Calculated results with some random noise added

{"formula": "4H-SiC", "case": "F on C's site next to Si on C's site", "xc": "approximate HSE06", "charge-neutral pair binding energy [eV]": 1.51}
{"formula": "HfO2", "sg": "Pca21", "case": "Si on Hf's site next to Ti on Hf's site", "xc": "approximate HSE06", "binding energy of the neutral pair [eV]": 0.66}
{"formula": "α-Al2O3", "sg": "R-3c", "case": "N on O's site next to Zr on Al's site", "xc": "approximate HSE06", "binding energy (positive if they attract) (Fermi level at mid-gap) [eV]": 1.21}
{"formula": "bixbyite In2O3", "case": "complex of substitutional Ge on the In sublattice and Zr in place of one In atom", "xc": "approximate HSE06", "charge-neutral pair binding energy [eV]": -0.43}
{"formula": "Si", "case": "S_Si + V_Si complex carrying total charge 0, diamond-cubic", "xc": "approximate HSE06", "remark": "By r2SCAN's final energies the form with 2 unpaired electrons is 0.03 eV lower, but its own barrier failed a test; By HSE06's final energies the form with 2 unpaired electrons is 0.12 eV lower, but its own barrier failed a test", "migration enthalpy (in all three dimensions) [eV]": 2.09}